Rough figures, taken from calculations and perturbed at random

At the approximate HSE06 level, a single N interstitial next to an interstitial H atom in hexagonal GaN shows a +1/0 level relative to the VBM of 2.07 eV.
According to approximate HSE06, a missing S atom beside a missing Mo atom in 2H-MoS2 (P63/mmc) (remark: a lower state of v_Mo–v_S(-1) may be missing) has a (-1/-2) level measured from the valence band maximum of 0.79 eV.
At the approximate HSE06 level, a H interstitial beside Ta replacing a Hf atom in ferroelectric orthorhombic HfO2 (remark: some electrons of Ta_Hf–H_i(-5) may be the host's own; some electrons of Ta_Hf–H_i(-6) may be the host's own; Ta_Hf–H_i(-6) may not be converged) shows a transition level above valence band (-5/-6) of 5.9 eV.
According to approximate HSE06, substitutional C on the N sublattice paired with a P atom occupying a Si site in β-Si3N4 has a +1/0 charge-state transition energy above the VBM of 1.21 eV.
According to approximate HSE06, a Si_As substitution next to a vacant boron site in c-BAs has an energy of the -1/-2 transition above the valence band top of 1.31 eV.
According to approximate HSE06, germanium on the zirconium site paired with substitutional nitrogen on the oxygen sublattice in monoclinic ZrO2 (P21/c) (remark: Ge_Zr–N_O(+5) has rearranged away from the named sites) has a transition level for +5/+4 relative to the VBM of 1.4 eV.
At the approximate HSE06 level, P on the C sublattice directly beside Ti occupying one Si site in 4H-SiC (remark: at or just beyond a band edge in HSE06) shows a transition level for 0/-1 relative to the VBM of 2.63 eV.
At the approximate HSE06 level, the C_P-Mg_In pair in zinc-blende InP shows a thermodynamic -1/-2 level above the valence band of 0.22 eV.
According to approximate HSE06, a nearest-neighbor pair of substitutional Sn on the In sublattice and substitutional C on the O sublattice in c-In2O3 (remark: C_O–Sn_In(+7) has rearranged away from the named sites; C_O–Sn_In(+7) may not be converged; C_O–Sn_In(+5) may not be converged) has a +7/+5 level relative to the VBM of 0.79 eV.